Estimates from a network trained on simulations:

With ML-r²SCAN+rVV10, we obtain for Sc₅Si₃ (101̄0) (P6₃/mcm) with a MgAu (100) (Pm3̄m) overlayer (remark: this method failed a lab check) a work of separation of 2.8 J/m². With ML-r²SCAN+rVV10, we obtain for TlYCdTe₃ (thallium yttrium cadmium telluride) (space group Cmcm) a shear modulus of 14 GPa.